Surrogate-model predictions (not simulated directly):

We ran ML-DFT-r2SCAN on CdMg on amorphous HfO2 (remark: a learned potential made the glass) and found that its unrelaxed W_sep is 1.75 J/m^2. We ran ML-DFT-r2SCAN on SnSc/amorphous hafnium silicate (remark: a learned potential made the glass) and found that its unrelaxed W_sep is 1.66 J/m^2. We ran ML-DFT-r2SCAN on IrCo/amorphous hafnium oxide (remark: a learned potential made the glass) and found that its unrelaxed W_sep is 2.15 J/m^2. We ran ML-DFT-r2SCAN on crystalline Ta3Mo on amorphous ZrO2 with 7 O/nm² between them (remark: a learned potential made the glass) and found that its unrelaxed W_sep is 3.00 J/m^2. When crystalline YW/amorphous zirconia is calculated with ML-DFT-r2SCAN (remark: a learned potential made the glass), the unrelaxed W_sep is 4.37 J/m^2. When crystalline Mo3NiN4/amorphous zirconia is calculated with ML-DFT-r2SCAN (remark: a learned potential made the glass), the unrelaxed W_sep is 2.13 J/m^2. When BaAl/amorphous alumina is calculated with ML-DFT-r2SCAN (remark: a learned potential made the glass), the unrelaxed W_sep is 1.88 J/m^2. We ran ML-DFT-r2SCAN on crystalline NiV/amorphous hafnium silicate, interfacial oxygen 7 nm⁻² (remark: a learned potential made the glass) and found that its unrelaxed W_sep is 1.58 J/m^2. We ran ML-DFT-r2SCAN on AlY on amorphous Al2O3 with 4.5 O/nm² between them (remark: a learned potential made the glass) and found that its unrelaxed W_sep is 2.74 J/m^2. When crystalline NiGa/amorphous hafnium oxide, interfacial oxygen 2 nm⁻² is calculated with ML-DFT-r2SCAN (remark: a learned potential made the glass), the unrelaxed W_sep is 1.97 J/m^2. We ran ML-DFT-r2SCAN on crystalline Al3Ir/amorphous hafnium silicate, interfacial oxygen 4.5 nm⁻² (remark: a learned potential made the glass) and found that its unrelaxed W_sep is 2.04 J/m^2. We ran ML-DFT-r2SCAN on rhenium monosilicide/amorphous alumina (remark: a learned potential made the glass) and found that its unrelaxed W_sep is 1.31 J/m^2. When IrMg/amorphous hafnium oxide is calculated with ML-DFT-r2SCAN (remark: a learned potential made the glass), the unrelaxed W_sep is 2.73 J/m^2. When crystalline copper/amorphous zirconia is calculated with ML-DFT-r2SCAN (remark: a learned potential made the glass), the unrelaxed W_sep is 0.84 J/m^2. When crystalline NiV/amorphous zirconia, interfacial oxygen 4.5 nm⁻² is calculated with ML-DFT-r2SCAN (remark: a learned potential made the glass), the unrelaxed W_sep is 3.44 J/m^2. When BiNb/amorphous hafnium oxide is calculated with ML-DFT-r2SCAN (remark: a learned potential made the glass), the unrelaxed W_sep is 0.23 J/m^2.